All results below come from a machine-learned surrogate that estimates what the named method would give; none is a calculation or measurement. Some random noise has been added.

For the binding energy of the complex (neutral defects, positive = bound) of Pt on Si's site next to Sr on Si's site in diamond cubic Si (Fd-3m), ML-predicted HSE06 hybrid DFT yields 1.6 eV.
With ML-predicted HSE06 hybrid DFT, the binding energy (positive if they attract) (between neutral defects) for the (In_Si + Sn_Si) complex in diamond cubic Si (Fd-3m) is about -0.05 eV.
At the ML-predicted HSE06 hybrid DFT level, the binding energy (positive if they attract) (between neutral defects) for a complex of a substitutional S dopant and a Nb interstitial in α-Ge is about 2.3 eV.
Entry for a Pt$_{\mathrm{i}}$-Al$_{\mathrm{i}}$ pair in diamond-cubic germanium (No. 227): ML-predicted HSE06 hybrid DFT binding energy (positive if they attract) (between neutral defects) = 0.8 eV.
Evaluating the binding energy of the complex (neutral defects, energy cost of separating the pair) for the La-O pair (La_Ge–O_i) in diamond-cubic Ge (Fd-3m) with ML-predicted HSE06 hybrid DFT gives 1.6 eV.
In the ML-predicted HSE06 hybrid DFT description of a complex of a Co substitutional on Ge and interstitial Pt in zincblende Si0.5Ge0.5 (modeled as an ordered alloy), the binding energy of the complex (isolated defects minus complex) for neutral pair from neutral constituents is about 1.99 eV.
For a complex of one vacancy and four Se on adjoining lattice sites in silicon, the ML-predicted HSE06 hybrid DFT total binding energy (energy released on assembling the neutral cluster from isolated neutral defects) is 11.04 eV.
ML-predicted HSE06 hybrid DFT binding energy (positive if they attract) (between neutral defects) for Br on Ge's site next to Cu on Ge's site in diamond-cubic Ge (Fd-3m): about 2.2 eV.
ML-predicted HSE06 hybrid DFT | the (Mg(Ge) + S(i)) complex in α-germanium | pair binding energy for neutral defects (energy cost of separating the pair) | 1.3 eV
For the Eb (positive = bound) for neutral defects of the Cu_i-Ti_Ge complex in α-Ge, ML-predicted HSE06 hybrid DFT yields 0.70 eV.
The value we adopt for the ML-predicted HSE06 hybrid DFT binding energy (positive if they attract) (between neutral defects) of the oxygen-copper pair (O_Si–Cu_i) in zincblende Si0.5Ge0.5 (F-43m, alloy with ordered site occupancy) is about 1.6 eV.
With ML-predicted HSE06 hybrid DFT, the interstitial detachment energy (cost of moving the added interstitial far from the cluster, all species neutral) for the defect in Si made by adding a single oxygen interstitial to a vacancy with one Zn on neighbouring lattice sites is about 2.2 eV.
ML-predicted HSE06 hybrid DFT predicts the total cluster binding energy for a vacancy with two P and two Te on neighbouring lattice sites in diamond-cubic Ge (Fd-3m) (remark: all defects neutral) to be about 7.9 eV.
Based on ML-predicted HSE06 hybrid DFT, the Eb for neutral defects (positive = bound) for a Ba–Au defect pair (Ba_Ge–Auᵢ) in diamond-cubic germanium is estimated at 1.7 eV.
According to ML-predicted HSE06 hybrid DFT, the binding energy (positive if they attract) (between neutral defects) for a missing Ge atom adjacent to a vanadium atom occupying a Ge lattice site in zinc-blende SiGe (an ordered alloy) equals 2.3 eV.
